{"compound": "amorphous Ti74Ge13Nb7Ta6 oxide", "method": "ML-r²SCAN+rVV10", "remark": "a learned potential made the glass", "gravimetric density [g/cm³]": 4.32}
{"compound": "Hf3Rh5 on Si(110)", "method": "ML-r²SCAN with HSE06 band edges", "remark": "this method failed a lab check", "n-type Schottky barrier height [eV]": 0.58}
{"compound": "amorphous Ba₀.₆₅Nb₀.₃₅O₀.₆₂₅N₀.₆", "method": "ML-r²SCAN+rVV10", "remark": "a learned potential made the glass", "gravimetric density [g/cm³]": 5.24}
{"compound": "RuAl(110) deposited on Sr-terminated SrHfO₃(010)", "method": "ML-r²SCAN+rVV10 with HSE06 band edges", "n-type Schottky barrier height [eV]": 2.39}
{"compound": "ZnI₂ bilayer", "method": "ML-r²SCAN+rVV10", "remark": "this method failed a lab check", "work of adhesion [J/m2]": 0.189}
{"compound": "NbTmCa₂S₃O₃", "space_group": "#225", "system": "point defect Mg_Tm, at the defect's most favorable μ limit", "method": "ML-r²SCAN with HSE06 band edges", "remark": "further charges may be stable", "formation energy ΔE_f with the Fermi level at the center of the bandgap [eV]": 0.61}
{"compound": "SrCaZrAs₃Pt₇", "space_group": "#156", "method": "ML-DFT-r2SCAN", "estimated band-gap energy [eV]": 0.00}
{"compound": "Bi2SiO5", "space_group": "Cmc21", "system": "Eu on Bi's site", "method": "ML-r²SCAN with HSE06 band edges", "remark": "further charges may be stable", "charge-state transition level (0/1-) referenced to the VBM [eV]": 2.82}
{"compound": "WPr₂N₄", "space_group": "#70", "method": "ML-DFT-r2SCAN", "static dielectric constant ε_0": 18.4}
{"compound": "TiCaGeO₅", "space_group": "#2", "system": "point defect Ge_Ti", "method": "ML-DFT-HSE06", "remark": "further charges may be stable", "charge-state transition level (1+/0) referenced to the VBM [eV]": 1.09}
{"compound": "crystalline ZrAlN₂ deposited on a-Al₂O₃, with 2 interfacial O atoms per nm²", "method": "ML-DFT-r2SCAN", "remark": "a learned potential made the glass; this method failed a lab check", "metal gate effective work function [eV]": 3.17}
{"compound": "Ni", "space_group": "Fm-3m", "system": "dilute Mn solute", "method": "ML-DFT-r2SCAN", "impurity solution energy relative to its pure element [eV]": -0.43}
{"compound": "amorphous Mn13Ga8Se79", "method": "ML-DFT-HSE06", "remark": "a learned potential made the glass", "estimated gap without tail states [eV]": 1.87}
{"compound": "hexagonal Mg(0001)/cubic LuMg(100)", "method": "ML-r²SCAN+rVV10", "remark": "this method failed a lab check", "interfacial work of separation [J/m2]": 1.71}
{"compound": "amorphous Si₇Sb₃₀Se₄₆S₁₇", "method": "an ML model of a learned potential", "specific mass [g/cm³]": 4.44}
{"compound": "Sm2BeMnO6", "space_group": "P21/c", "system": "at 300 K", "method": "ML-r²SCAN+U", "κ_lat without phonon-isotope scattering [W/mK]": 6.5}